Machine-learning estimates, not calculations

compound & space group & system & theory & result \\
\hline
wurtzite GaN & P63mc & Ag on Ga's site next to Be on Ga's site & ML-HSE06 & complex binding energy ((Ag$_\text{Ga}$–Be$_\text{Ga}$)[1-] formed from Ag$_\text{Ga}$[0] + Be$_\text{Ga}$[1-], energy cost of separating the pair) 0.38 eV \\
monoclinic hafnium oxide & No. 14 & Sc$_\text{Hf}$–N$_\text{i}$ pair & estimated HSE06 & complex binding energy ((Sc$_\text{Hf}$–N$_\text{i}$)[2-] formed from Sc$_\text{Hf}$[1-] + N$_\text{i}$[1-], energy cost of separating the pair) -0.09 eV \\
β-Si3N4 & P63/m & C on N's site next to Zr on Si's site & ML-predicted HSE06 & complex binding energy (neutral defects, energy cost of separating the pair) -0.44 eV \\
tetragonal rutile tin dioxide & - & K$_\text{i}$–Mn$_\text{i}$ pair & ML-predicted HSE06 & complex binding energy ((K$_\text{i}$–Mn$_\text{i}$)[5+] formed from K$_\text{i}$[1+] + Mn$_\text{i}$[4+], energy cost of separating the pair) -1.13 eV \\
cubic diamond (carbon) & - & Cu$_\text{C}$–N$_\text{C}$ pair & surrogate HSE06 & complex binding energy ((Cu$_\text{C}$–N$_\text{C}$)[1+] formed from Cu$_\text{C}$[0] + N$_\text{C}$[1+], energy cost of separating the pair) 2.54 eV \\
monoclinic gallium oxide & - & Al$_\text{Ga}$–La$_\text{Ga}$ pair & ML-HSE06 & complex binding energy (neutral defects, energy cost of separating the pair) 0.06 eV \\
cubic ceria & - & Nb$_\text{Ce}$–P$_\text{Ce}$ pair & ML-predicted HSE06 & complex binding energy ((Nb$_\text{Ce}$–P$_\text{Ce}$)[1-] formed from Nb$_\text{Ce}$[0] + P$_\text{Ce}$[1-], energy cost of separating the pair) 0.48 eV \\
monoclinic IGZO & No. 10 & Be$_\text{Ga}$–Zr$_\text{In}$ pair, ordered alloy structure & ML-HSE06 & complex binding energy ((Be$_\text{Ga}$–Zr$_\text{In}$)[0] formed from Be$_\text{Ga}$[1-] + Zr$_\text{In}$[1+], energy cost of separating the pair) 0.4 eV \\
romarchite (tin monoxide) & - & Si$_\text{O}$–V$_\text{O}$ pair & surrogate HSE06 & complex binding energy ((Si$_\text{O}$–V$_\text{O}$)[0] formed from Si$_\text{O}$[0] + V$_\text{O}$[0], energy cost of separating the pair) 0.73 eV \\
diamond cubic silicon & - & Pd$_\text{Si}$–Te$_\text{Si}$ pair & ML-HSE06 & complex binding energy (neutral defects, energy cost of separating the pair) 1.65 eV \\
cubic magnesium oxide & No. 225 & Y$_\text{Mg}$–H$_\text{i}$ pair & ML-estimated HSE06 & complex binding energy ((Y$_\text{Mg}$–H$_\text{i}$)[0] formed from Y$_\text{Mg}$[1+] + H$_\text{i}$[1-], energy cost of separating the pair) 1.06 eV \\
alpha-germanium & - & Sb$_\text{Ge}$–Ti$_\text{Ge}$ pair & ML-estimated HSE06 & complex binding energy ((Sb$_\text{Ge}$–Ti$_\text{Ge}$)[1+] formed from Sb$_\text{Ge}$[1+] + Ti$_\text{Ge}$[0], energy cost of separating the pair) 0.13 eV \\